Estimates from a network trained on simulations for known or invented materials:

Er5Si2H18C10Br13 (Fdd2) by ML-r2SCAN+rVV10 -> formation energy per atom -0.8 eV/atom